| Formula | Functional | Remark | Work of adhesion W_ad for rigid separation [J m-2] |
|---|---|---|---|
| Ni3Lu on amorphous HfO2 | ML-r2SCAN meta-GGA | a learned potential made the glass | 3.0 |
| CoTi3/a-HfO2 interface | ML-r2SCAN meta-GGA | a learned potential made the glass | 3.8 |
| largely disordered ReTi/a-HfO2 interface, interfacial oxygen 2 nm⁻² | ML-r2SCAN meta-GGA | a learned potential made the glass | 4.1 |
| Mn3V/a-SiO2 interface | ML-r2SCAN meta-GGA | a learned potential made the glass | 1.7 |
| TlIr/a-HfO2 interface | ML-r2SCAN meta-GGA | a learned potential made the glass | 0.4 |
| Ba3Ta/a-HfO2 interface | ML-r2SCAN meta-GGA | a learned potential made the glass | 2.5 |
| crystalline Nb3HfN4 on amorphous ZrO2 | ML-r2SCAN meta-GGA | a learned potential made the glass | 2.3 |
| crystalline Nb3Mo/a-ZrO2 interface | ML-r2SCAN meta-GGA | a learned potential made the glass | 3.2 |
| Tl3Pb/a-HfO2 interface | ML-r2SCAN meta-GGA | a learned potential made the glass | 0.3 |
| crystalline Ti3Ta/a-ZrO2 interface, interfacial oxygen 7 nm⁻² | ML-r2SCAN meta-GGA | a learned potential made the glass | 3.7 |
| Mg3Re on amorphous SiO2 | ML-r2SCAN meta-GGA | a learned potential made the glass | 1.2 |
| crystalline Y/a-ZrO2 interface | ML-r2SCAN meta-GGA | a learned potential made the glass | 5.0 |
| crystalline AlIr/a-HfSiO4 interface | ML-r2SCAN meta-GGA | a learned potential made the glass | 1.7 |
| Zn3Au/a-Al2O3 interface | ML-r2SCAN meta-GGA | a learned potential made the glass | 0.8 |
| Mg3La/a-Al2O3 interface | ML-r2SCAN meta-GGA | a learned potential made the glass | 2.0 |
| crystalline PdIr/a-Al2O3 interface | ML-r2SCAN meta-GGA | a learned potential made the glass | 1.1 |
| crystalline Mo3W/a-ZrO2 interface | ML-r2SCAN meta-GGA | a learned potential made the glass | 2.7 |
| largely disordered LuTi/a-Al2O3 interface | ML-r2SCAN meta-GGA | a learned potential made the glass | 4.7 |
| crystalline PbScN2/a-HfO2 interface | ML-r2SCAN meta-GGA | a learned potential made the glass | 1.9 |
| crystalline Zr3MoC4/a-Al2O3 interface, interfacial oxygen 7 nm⁻² | ML-r2SCAN meta-GGA | a learned potential made the glass | 1.8 |
| IrW on amorphous Al2O3 | ML-r2SCAN meta-GGA | a learned potential made the glass | 2.3 |
| largely disordered MnRe/a-HfO2 interface | ML-r2SCAN meta-GGA | a learned potential made the glass | 2.9 |
| Ru3Rh/a-HfO2 interface | ML-r2SCAN meta-GGA | a learned potential made the glass | 1.9 |
| CaCd/a-Al2O3 interface | ML-r2SCAN meta-GGA | a learned potential made the glass | 2.3 |